Neural-network predictions for possibly hypothetical materials (not calculations)

Cu2ZnSiTeSe3 in Cm, Ir on Cu's site
functional: an ML model of the study of a defect (r2SCAN, against HSE06's band edges)
remark: further charges may be stable
ΔE_f of the defect at midgap under optimal growth conditions for its formation: 3.30 eV

BaHf(PO4)2 in C2/m, I on O's site, in the growth that favours it most
functional: ML-r2SCAN with HSE06 band edges
remark: further charges may be stable
formation energy with the Fermi level at midgap: 1.96 eV

rhombohedral TeSe2 in R-3m, chlorine substituting for tellurium, under the most favorable growth conditions for the defect
functional: ML-r2SCAN+rVV10 with HSE06 band edges
remark: further charges may be stable
formation energy with the Fermi level at midgap: 0.59 eV

rhombohedral CuGePS in R3m, iron substituting for copper, under the most favorable growth conditions for the defect
functional: ML-r2SCAN with HSE06 band edges
remark: further charges may be stable
formation energy with the Fermi level at midgap: 1.00 eV

tetragonal Sn3ZrPb4O12 in I4mm, zirconium antisite on the tin site, under the most favorable growth conditions for the defect
functional: ML-r2SCAN with HSE06 band edges
remark: further charges may be stable
formation energy with the Fermi level at midgap: -0.03 eV

hexagonal Hf2N2O in P6_3/mmc, oxygen vacancy, under the most favorable growth conditions for the defect
functional: ML-r2SCAN with HSE06 band edges
remark: further charges may be stable
formation energy with the Fermi level at midgap: 0.70 eV

orthorhombic Mg2GeO4 in Pnma, aluminum substituting for magnesium, under the most favorable growth conditions for the defect
functional: ML-r2SCAN with HSE06 band edges
remark: further charges may be stable
formation energy with the Fermi level at midgap: -0.17 eV

Bi2Te2Se in R-3m, Bi vacancy, in the growth that favours it most
functional: ML-r2SCAN+rVV10 with HSE06 band edges
remark: further charges may be stable
formation energy with the Fermi level at midgap: 1.16 eV